Crystal; Symmetry; System; Functional; Remark; Result
SrTa8O14; Pbam; -; ML-r²SCAN; -; θ_D (from mean phonon frequency) 667 K
Sb3AsO6; P21/m; -; ML-r2SCAN+rVV10; -; VB1–VB2 splitting 0.179 eV
LaAlW2; P-3m1; -; ML-r²SCAN; -; mean acoustic wave velocity 2.42 km/s
Cu2ZnGeTe3Se; Cm; Cu vacancy, in the growth that favours it most; ML-r2SCAN+rVV10 with HSE06 band edges; further charges may be stable; formation energy at the VBM for charge state 0 0.31 eV
Y4ScCoSeS; Cm; -; ML-r²SCAN; -; shear-wave speed c_s 2.77 km/s
CaAlF5; Pnma; -; ML-r2SCAN shifted to the HSE06 gap; -; optical anisotropy Δn (589 nm) 0.0063
Ca2Ga6Al; P-3m1; -; ML-r²SCAN; -; bulk-to-shear modulus ratio 1.91
Ni2AsS3; Pm; -; ML-r²SCAN; -; resistivity–mean free path product along the worst axis 42.0 ×10⁻¹⁶ Ω m²
Tl3Ni2PaO6; C2/m; T = 300 K; ML-r2SCAN+U; -; off-diagonal contribution to lattice thermal conductivity in percent 13.7
K2CdGeTe2Se2; C2; -; ML-r2SCAN+rVV10 and r2SCAN; -; maximum k_t² 2.60 %
Ca3C3Te; P-6m2; -; ML-r²SCAN; -; longitudinal piezoelectric d constant maximised over direction 15.0 pC/N
Ca2FeAuN; P4/mmm; -; ML-r²SCAN; -; resistivity–mean free path product along the worst axis 30.7 ×10⁻¹⁶ Ω m²